Estimates for ideal, clean interfaces

Crystal, Theory, Remark, Work of separation [J/m2]
NiSb(0001) on La₂O₂S(0001), ML-predicted r2SCAN+rVV10, this method failed a lab check: work of separation, 2.21